Zn<sub>2</sub>GeO<sub>4</sub> (zinc germanate) [I4<sub>1</sub>/amd] | ML-PBEsol+U | electronic permittivity 4.18
Zn<sub>2</sub>GeAs<sub>4</sub> [Pnma], temperature: 300 | ML-r²SCAN+rVV10 | mean lattice thermal conductivity with one isotope of each element at 300 K by the Boltzmann equation in r2SCAN 6.2 W/(m K)
ScAgCu<sub>4</sub> [F-43m] | ML-r²SCAN | shear modulus 52 GPa
Ti<sub>2</sub>Pd [I4/mmm], (001) surface | ML-r²SCAN | surface energy 1.96 J/m²